Machine-learning estimates for known or invented materials

formula & symmetry & system & functional & result \\
\hline
hexagonal Ni₂Al₃ & P6₃/mmc & - & ML-r²SCAN & Debye temperature (ΘD) 600 K \\
tetragonal HgCdSi₂P₄ & I-4 & - & ML-r2SCAN+rVV10 and r2SCAN & Fröhlich coupling constant α for electrons 0.22 \\
triclinic Ti₄B₂TeMo₃AuN₂ & P1 & - & ML-r²SCAN & Q_LSP (−ε′/ε″) at 633 nm 0.0 \\
rhombohedral Sc₈As₃PS₄ & R-3m & - & ML-r²SCAN & elastic stiffness constant C12 48 GPa \\
cubic Sr₂Nb₂Si₂Ge₅Ir₃ & Fm-3m & - & ML-r²SCAN & Poisson ratio 0.30 \\
rhombohedral Al₂Zn₁₇ (21-34) & R-3m & - & ML-r²SCAN & azimuthally averaged tensile surface stress 1.7 N/m \\
hexagonal V₃Co₂Al₃ & P-62m & - & ML-r²SCAN & modulus of elasticity 229 GPa \\
AgAuF₄(110) grown on Na₂Se(110) & - & - & ML-r2SCAN+rVV10 & minimum atom–atom distance between film and substrate 2.2 Å \\
tetragonal Al₂VPdF₄ & P4mm & - & ML-r²SCAN & solar absorptivity of the opaque material 67 % \\
monoclinic Y₄Ta₁₂O₃₅S & Cm & - & ML-r2SCAN shifted to the HSE06 gap & absorption threshold for vertical transitions at α = 10 μm⁻¹ 4.1 eV \\
orthorhombic K₂P₂S₆ & Immm & - & ML-r2SCAN+rVV10 shifted to the HSE06 gap & static index of refraction (electronic only) 2.1 \\
orthorhombic Mg₂AgZn & Amm2 & - & ML-r²SCAN & largest principal plasma frequency 7.9 eV \\
monoclinic TlNb₂PH₁₀ & Pc & - & ML-r2SCAN+rVV10 shifted to the HSE06 gap & η_max of an ideal 0.5 μm thick solar cell (direct transitions only) 14 % \\
hexagonal Ca₃RhAl₃Ni₂ & P-62m & - & ML-r²SCAN & universal anisotropy index A^U 0.8 \\
tetragonal NaCaCuI₄ & P4₁22 & - & ML-r²SCAN & volume 36 Å3/atom \\
tetragonal CaYCuZn & P4mm & - & ML-r²SCAN & R at λ = 550 nm 44 % \\
Rb2CdSnTe4 & I-42m & - & ML-r2SCANh & volume 37 Å3/atom \\
KRb2In3SnO8 & P-6c2 & - & ML-r²SCAN & energy offset between the first and second valence bands 0.00 eV \\
tetragonal Th₂Ni₄GaSi₃ & P-4m2 & - & ML-r²SCAN & Debye temperature (ΘD) 374 K \\
monoclinic Sr₃Au₂Sn₄ & C2/m & - & ML-r²SCAN & lowest unscreened intraband plasma energy over electric-field directions 2.1 eV \\
triclinic Sr₁₂Zn₈Fe₈Se₅S₈O₁₅ (010) & P-1 & from the bulk band edges & ML-r²SCAN & CBM depth below vacuum 2.6 eV \\
monoclinic ZnCrTe₄ & C2/m & - & ML-r2SCAN+rVV10 & imaginary part of the interband dielectric function at 1.25 eV 17 \\
Ca8Ge7VO24 & P-1 & - & ML-r²SCAN & predicted energy gap including spin-orbit interaction 0.9 eV \\
tetragonal HfRh₅Si & P4/mmm & - & ML-r²SCAN & C_abs/V of a small sphere in water (700–1350 nm) 4.6 μm²/μm³ \\